* Np9Ta3Ti6Fe4W2O48 [Fdd2]: ML-r²SCAN+U formation energy -3.09 eV/atom
* Si (001) covered by Ca2N, with Ir segregation: ML-DFT-r2SCAN energy per unit interface area -0.18 J m⁻²
* β-Ga2O3 (001) covered by PtGe2: ML-r²SCAN with HSE06 band edges (remark: this method failed a lab check) Schottky barrier to the conduction band 0.99 eV
* ordered In0.5Al0.5N [Pna21], Si_{Al} defect: ML-DD-RSH-CAM (remark: further charges may be stable) transition level ε(0/+) measured from the VBM 3.19 eV
* CaRhCu5 [Fmmm]: ML-DFT-r2SCAN ω_p 4.18 eV
* Fd-3m Si (110) on top of P63/mmc TlInS2 (0001): ML-r²SCAN+rVV10 (remark: this method failed a lab check) work of separation 0.63 J m⁻²
* Mg (0001) coating on ThO2 (110) (fluorite type): ML-r²SCAN+rVV10 (remark: this method failed a lab check) work of separation 0.89 J m⁻²
* Ge [P63/mmc], dilute Ir impurity: ML-r²SCAN+rVV10 solution energy E_sol (elemental solute reference) 0.55 eV